# Values estimated by a neural network for materials that may not exist

ML-r²SCAN run on Ca5Ge3 on Si(111) finished: specific interfacial energy = 0.32 J/m^2
ML-RPBE run on TaNbGa2B4 [Pmm2], (111) slab finished: RPBE adsorption energy of HCOO = -1.70 eV
ML-r²SCAN run on amorphous Si–Sc–O–N (30.2 at.% Si, 8 at.% Sc, 40.1 at.% O and 21.6 at.% N) (remark: a learned potential made the glass) finished: estimated E_g including tail states = 3.16 eV
ML-HSE06 with spin–orbit coupling run on interface of Si1−xGex (x = 0.28125) with Si1−xGex (x = 0.75), coherently strained to (001)-oriented InP (remark: this method failed a lab check) finished: band offset CBM(Si0.25Ge0.75) − CBM(Si0.71875Ge0.28125) = 0.31 eV
ML-r²SCAN run on Ga3Ge2P2 [Cm] finished: heat of formation = -0.25 eV per atom
ML-r2SCAN+U, with HSE06's ε∞ run on NaNbO3 [Pbcm] finished: ε(0) = 72
ML-r²SCAN run on La8Si5P [I-4] finished: incompressibility = 56 GPa
ML-HSE run on Ca2Cu2OI5 [C2/m], (001) slab, from the bulk band edges finished: valence band maximum below the vacuum level = 6.47 eV